A fitted model's guesses (not calculations):

With ML-HSE06, we obtain for CdGe3Na2O8 in P21, monoclinic (remark: without LO-TO splitting) a highest zone-center phonon of 910 cm⁻¹.

Calculations on Ge2Se4Si in P21/c, monoclinic with ML-r2SCAN+U+rVV10 (remark: without LO-TO splitting) yield a highest zone-center phonon of 438 cm⁻¹.

Calculations on DyPtAu in P-62m with ML-r2SCAN (remark: without LO-TO splitting) yield a highest zone-center phonon of 163 cm⁻¹.

With ML-r2SCAN+rVV10, we obtain for C2CoMgN6Te2W2 in C2/m, monoclinic (remark: without LO-TO splitting) a highest zone-center phonon of 2184 cm⁻¹.

Calculations on AgCTe2 in I-42d, tetragonal with ML-HSE06 (remark: without LO-TO splitting) yield a highest zone-center phonon of 1095 cm⁻¹.

With ML-r2SCAN+U, we obtain for Ac2O6Se in P3, trigonal (remark: without LO-TO splitting) a highest zone-center phonon of 735 cm⁻¹.

With ML-r2SCAN, we obtain for PdZr7O16 in P1 (remark: without LO-TO splitting) a highest zone-center phonon of 740 cm⁻¹.

Calculations on Ga2MnO8Te in Cmmm, orthorhombic with ML-r2SCAN+U (remark: without LO-TO splitting) yield a highest zone-center phonon of 806 cm⁻¹.

With ML-r2SCAN+U, we obtain for the yttrium tantalum niobium oxide YTaNb2O6 in Cmcm, orthorhombic (remark: without LO-TO splitting) a highest zone-center phonon of 731 cm⁻¹.

Calculations on GeSe in R3m, rhombohedral with ML-r2SCANh (remark: without LO-TO splitting) yield a highest zone-center phonon of 195 cm⁻¹.

Calculations on Li2FeGeSe3S in Pnma with ML-r2SCAN+U (remark: without LO-TO splitting) yield a highest zone-center phonon of 383 cm⁻¹.

Calculations on Be3N8SiW2Zn in I-42m, tetragonal with ML-r2SCAN (remark: without LO-TO splitting) yield a highest zone-center phonon of 996 cm⁻¹.

Calculations on the barium zinc silver selenide Ba2ZnAg2Se4 in C2/m, monoclinic with ML-r2SCAN+rVV10 (remark: without LO-TO splitting) yield a highest zone-center phonon of 210 cm⁻¹.

With ML-r2SCAN+U, we obtain for the radium nickel oxide RaNiO3 in Pnma, orthorhombic (remark: without LO-TO splitting) a highest zone-center phonon of 645 cm⁻¹.

With ML-r2SCAN+U, we obtain for Bi3Fe3MgO12Ti in R3, rhombohedral (remark: without LO-TO splitting) a highest zone-center phonon of 741 cm⁻¹.

With ML-r2SCAN, we obtain for the ytterbium scandium oxide Yb9Sc7O24 in P-1, triclinic (remark: without LO-TO splitting) a highest zone-center phonon of 674 cm⁻¹.

Calculations on Br2Ca3GeO4 in P-1, triclinic with ML-r2SCAN (remark: without LO-TO splitting) yield a highest zone-center phonon of 779 cm⁻¹.

Calculations on NdYNb2O8 in P2/c with ML-r2SCAN (remark: without LO-TO splitting) yield a highest zone-center phonon of 818 cm⁻¹.

With ML-r2SCAN+rVV10, we obtain for H3HfNaO4 in R-3, rhombohedral (remark: without LO-TO splitting) a highest zone-center phonon of 3707 cm⁻¹.

With ML-r2SCAN, we obtain for CuHfO8P2 in C2/m, monoclinic (remark: without LO-TO splitting) a highest zone-center phonon of 1203 cm⁻¹.

With ML-r2SCAN, we obtain for the sodium magnesium zinc hydride Na2MgZn2H8 in Pnma, orthorhombic (remark: without LO-TO splitting) a highest zone-center phonon of 1813 cm⁻¹.

Calculations on CNa2O2Sc2 in R-3m, rhombohedral with ML-PBEsol (remark: without LO-TO splitting) yield a highest zone-center phonon of 641 cm⁻¹.

Calculations on NbO12P4 in C2/c, monoclinic with ML-r2SCAN (remark: without LO-TO splitting) yield a highest zone-center phonon of 1357 cm⁻¹.

With ML-r2SCAN+rVV10, we obtain for the lead bismuth selenide Pb3Bi2Se6 in Cmcm, orthorhombic (remark: without LO-TO splitting) a highest zone-center phonon of 175 cm⁻¹.

Calculations on Lu6MoO12 in R-3 with ML-r2SCAN (remark: without LO-TO splitting) yield a highest zone-center phonon of 788 cm⁻¹.

With ML-r2SCAN+rVV10, we obtain for Sb10Te3 in I422, tetragonal (remark: without LO-TO splitting) a highest zone-center phonon of 168 cm⁻¹.

With ML-r2SCAN, we obtain for Ba3CaCd4O20Zn12 in P31c, trigonal (remark: without LO-TO splitting) a highest zone-center phonon of 628 cm⁻¹.

Calculations on Mg4Te3Se in Pmmm with ML-r2SCAN+rVV10 (remark: without LO-TO splitting) yield a highest zone-center phonon of 241 cm⁻¹.

Calculations on LaGaO3 in R-3 with ML-r2SCAN+rVV10 (remark: without LO-TO splitting) yield a highest zone-center phonon of 647 cm⁻¹.

Calculations on the silver gallium telluride AgGaTe2 in P-4m2, tetragonal with ML-r2SCAN+rVV10 (remark: without LO-TO splitting) yield a highest zone-center phonon of 212 cm⁻¹.

Calculations on Mg7NbO16Rh3Zn in R32, rhombohedral with ML-r2SCAN (remark: without LO-TO splitting) yield a highest zone-center phonon of 707 cm⁻¹.

Calculations on Ge2MoO7 in I212121, orthorhombic with ML-r2SCAN (remark: without LO-TO splitting) yield a highest zone-center phonon of 1012 cm⁻¹.